Estimates, from a fitted model

Columns: ML-estimated formation enthalpy [eV/atom]; ML-estimated shear modulus [GPa]
Y3O8 is -2.72 60
ITe0.09O2.91 is -0.33 17.2
Ge2Ba3O7 is -2.74 30.6
Al3P is -0.27 42.4
SrTiF6 is -3.83 26.4
VReH4C4 is 0.01 25.1
MoH2O4 is -1.53 16.2
C0.1425NbP0.8075 is -0.98 118
TiCo1.6Mn0.4Sn is -0.40 72
Zr3InN is -1.06 74
GeO4Tl4 is -1.11 10.8
NiB2 is -0.15 115
Au2Se3 is 0.00 13.6
Ir3P is -0.31 121
Na3CoF6 is -2.69 23.5
TlAg2H2Cl5 is -0.73 5.4
SmTe3 is -1.04 24.1
Na2HfF6 is -3.67 24.9
Ge2Os is -0.10 100
Ag2Bi [P4/nmm, no. 129] is 0.05 19.8
Sr4Sb6O19 is -2.23 49.1
Ba3GdRhO6 is -2.78 49.9
Sm6MgTl10Co is -0.42 26.3
DyH3 is -0.63 55
PbS2 is -0.36 24.9
NiPdSe3 is -0.33 28.9
NaSn2S6 is -0.59 17.4
Sb4N6O is 0.19 26.1
TaC2N3S2 is -0.08 11.2
BaSnB2O6 is -2.68 42.7
Sb4Br7 is -0.55 7.7
Ti0.94Nb0.06O0.0021 [Cmcm, no. 63] is -0.03 42.3